Predictions of a model fitted to DFT for real and hypothetical materials (not calculations)

Within ML-r2SCAN with HSE06 band edges, WC in contact with Si(110), with N segregation (remark: this method failed a lab check) is found to have a Φ$_{Bp}$ of 0.7 eV.
PdAs$_2$ in contact with Si(001) was studied in ML-r2SCAN with HSE06 band edges (remark: this method failed a lab check), where its Φ$_{Bp}$ equals 0.5 eV.
Within ML-r2SCAN with HSE06 band edges, Mo$_3$Ge in contact with 3C-SiC(110) (remark: this method failed a lab check) is found to have a Φ$_{Bp}$ of 1.7 eV.
Ti$_2$Pd$_3$ in contact with GaN(0001) was studied in ML-r2SCAN with HSE06 band edges (remark: this method failed a lab check), where its Φ$_{Bp}$ equals 2.5 eV.
Within ML-r2SCAN with HSE06 band edges, Rh$_2$Ge in contact with AlN(10$\bar{1}$0) (remark: this method failed a lab check) is found to have a Φ$_{Bp}$ of 2.6 eV.
Within ML-r2SCAN with HSE06 band edges, TiPt8 on AlN(000-1) (remark: this method failed a lab check) is found to have a Φ$_{Bp}$ of 2.9 eV.
Er$_3$Si$_5$ in contact with O-terminated diamond(001) was studied in ML-r2SCAN with HSE06 band edges (remark: this method failed a lab check; 4f levels left out), where its Φ$_{Bp}$ equals 1.9 eV.
Within ML-r2SCAN with HSE06 band edges, TiIr$_3$ in contact with Si(111) (remark: this method failed a lab check) is found to have a Φ$_{Bp}$ of 0.5 eV.
Within ML-r2SCAN with HSE06 band edges, Rh$_2$Si in contact with c-BN(110) (remark: this method failed a lab check) is found to have a Φ$_{Bp}$ of 2.9 eV.
Within ML-r2SCAN with HSE06 band edges, W in contact with GaN(0001) (remark: this method failed a lab check) is found to have a Φ$_{Bp}$ of 2.3 eV.
Within ML-r2SCAN with HSE06 band edges, HfGe2 on Si(001) (remark: this method failed a lab check) is found to have a Φ$_{Bp}$ of 0.8 eV.
Ta2Si on β-Ga2O3(-201) was studied in ML-r2SCAN with HSE06 band edges (remark: this method failed a lab check), where its Φ$_{Bp}$ equals 4.4 eV.
Within ML-r2SCAN with HSE06 band edges, Er$_5$Si$_3$ in contact with Si(110) (remark: this method failed a lab check; 4f levels left out) is found to have a Φ$_{Bp}$ of 0.8 eV.
Within ML-r2SCAN with HSE06 band edges, CaGe on GaN(0001) (remark: this method failed a lab check) is found to have a Φ$_{Bp}$ of 2.7 eV.
La$_3$Sn$_7$ in contact with AlAs(110) was studied in ML-r2SCAN with HSE06 band edges (remark: this method failed a lab check), where its Φ$_{Bp}$ equals 1.1 eV.
Within ML-r2SCAN with HSE06 band edges, ZrVSi in contact with AlGaN$_2$(10$\bar{1}$0) (remark: this method failed a lab check) is found to have a Φ$_{Bp}$ of 2.5 eV.
Ta$_5$Sb$_4$ in contact with 4H-SiC(000$\bar{1}$) was studied in ML-r2SCAN with HSE06 band edges (remark: this method failed a lab check), where its Φ$_{Bp}$ equals 1.6 eV.
Gd5Si3 on SiGe(001) was studied in ML-r2SCAN with HSE06 band edges (remark: this method failed a lab check; 4f levels left out), where its Φ$_{Bp}$ equals 0.6 eV.
TiNi$_2$Ga in contact with GaN(10$\bar{1}$0) was studied in ML-r2SCAN with HSE06 band edges (remark: this method failed a lab check), where its Φ$_{Bp}$ equals 2.4 eV.
Hf$_5$Si$_3$ in contact with GaN(0001) was studied in ML-r2SCAN with HSE06 band edges (remark: this method failed a lab check), where its Φ$_{Bp}$ equals 2.8 eV.
ErAu2 on Si(111), with segregated Se was studied in ML-r2SCAN with HSE06 band edges (remark: this method failed a lab check; 4f levels left out), where its Φ$_{Bp}$ equals 0.7 eV.
Cu$_3$Se$_2$ in contact with AlN(000$\bar{1}$) was studied in ML-r2SCAN with HSE06 band edges (remark: this method failed a lab check), where its Φ$_{Bp}$ equals 1.7 eV.
NbGe$_2$ in contact with N-terminated diamond(001) was studied in ML-r2SCAN with HSE06 band edges (remark: this method failed a lab check), where its Φ$_{Bp}$ equals 2.1 eV.
NiP in contact with Si(110) was studied in ML-r2SCAN with HSE06 band edges (remark: this method failed a lab check), where its Φ$_{Bp}$ equals 0.6 eV.
Within ML-r2SCAN with HSE06 band edges, TiPt3 on Ga2AsSb(110) (remark: this method failed a lab check) is found to have a Φ$_{Bp}$ of 0.3 eV.
MoB in contact with AlN(000$\bar{1}$) was studied in ML-r2SCAN with HSE06 band edges (remark: this method failed a lab check), where its Φ$_{Bp}$ equals 3.4 eV.
ErAs in contact with SiGe(110) was studied in ML-r2SCAN with HSE06 band edges (remark: this method failed a lab check; 4f levels left out), where its Φ$_{Bp}$ equals 0.4 eV.
TiC in contact with α-Ga$_2$O$_3$(11$\bar{2}$0) was studied in ML-r2SCAN with HSE06 band edges (remark: this method failed a lab check), where its Φ$_{Bp}$ equals 4.4 eV.
Nb3Pt on ZnO(0001) was studied in ML-r2SCAN with HSE06 band edges (remark: this method failed a lab check), where its Φ$_{Bp}$ equals 3.1 eV.
ZrMo$_2$ in contact with Ga$_2$AsP(001) was studied in ML-r2SCAN with HSE06 band edges (remark: this method failed a lab check), where its Φ$_{Bp}$ equals 0.9 eV.
Within ML-r2SCAN with HSE06 band edges, TaTe2 on Ge(110) (remark: this method failed a lab check) is found to have a Φ$_{Bp}$ of 0.1 eV.
Fe$_3$Si in contact with InAs(001) was studied in ML-r2SCAN with HSE06 band edges (remark: this method failed a lab check), where its Φ$_{Bp}$ equals 0.6 eV.